Estimated by a model fitted to DFT

- cubic Pd3Sn(100) on hcp Er(10-10): surrogate r2SCAN+rVV10 work of separation 4.14 J/m²
- orthorhombic SrSnO3(001) on monoclinic Gd3BiO3(100): surrogate r2SCAN+rVV10 work of separation 2.1 J/m²
- C2/m Pt3Si(11-1) on R-3c LaAlO3(0001): surrogate r2SCAN+rVV10 (remark: this method failed a lab check: work of separation) work of separation 1.33 J/m²
- C15 YNi2(111) on MAX-phase Ti2AlN(0001): surrogate r2SCAN+rVV10 work of separation 3.57 J/m²
- cubic Ti2C(100) on orthorhombic In4Te3(010): surrogate r2SCAN+rVV10 (remark: this method failed a lab check: work of separation) work of separation 1.39 J/m²
- P42/mnm MoO2(100) on Cmcm NbB(010): surrogate r2SCAN+rVV10 work of separation 3.18 J/m²
- D0a TaNi3(100) on tetragonal Sn(101): surrogate r2SCAN+rVV10 work of separation 2.85 J/m²
- Pnma ThS2(100) on Fm-3m KH(100): surrogate r2SCAN+rVV10 work of separation 0.29 J/m²
- bcc Nb(110) on hexagonal TaSi2(10-10): surrogate r2SCAN+rVV10 work of separation 4.74 J/m²
- Fm-3m ThSe(100) on R-3m PdCoO2(01-12): surrogate r2SCAN+rVV10 work of separation 3.06 J/m²
- Pm-3m SrHg(100) on P63/mmc Nb2GaC(0001): surrogate r2SCAN+rVV10 work of separation 2.67 J/m²
- Pm-3m TbMg(110) on Fm-3m HfN(100): surrogate r2SCAN+rVV10 work of separation 2.01 J/m²